compound & symmetry & case & method & ionization potential (IP) [eV] \\
\hline
Zn$_{2}$TeS & I-42d, no. 122 & (001) face, from the bulk band edges & ML-r²SCAN+rVV10 & 5.4 \\